Estimates for ideal, clean interfaces

ML-predicted r²SCAN+rVV10 gives Fm-3m DyH2(111) on Fm-3m Pb(110) a separation work of 1 J m⁻².
ML-predicted r²SCAN+rVV10 predicts that cubic AlP(100)/orthorhombic Bi2SiO5(110) has a separation work of 2.14 J m⁻².
ML-predicted r²SCAN+rVV10 predicts that orthorhombic Gd3GaO6(110)/monoclinic Te2O5(001) has a separation work of 1.73 J m⁻².
ML-predicted r²SCAN+rVV10 predicts that Fdd2 Y3Ge5(001) on Pnma SrHfO3(010) (remark: this method failed a lab check: work of separation) has a separation work of 1.15 J m⁻².
ML-predicted r²SCAN+rVV10 gives Im-3m Cs(110) on P42/mnm GeO2(100) (remark: this method failed a lab check: work of separation) a separation work of 1.1 J m⁻².
ML-predicted r²SCAN+rVV10 predicts that cubic Nb3Sn(100)/cubic TiIr3(100) has a separation work of 5.56 J m⁻².
ML-predicted r²SCAN+rVV10 predicts that hexagonal C(0001)/hexagonal Mg(10-11) has a separation work of 0.36 J m⁻².
ML-predicted r²SCAN+rVV10 gives Cmcm NbB(010) on Fm-3m Au(111) a separation work of 3.6 J m⁻².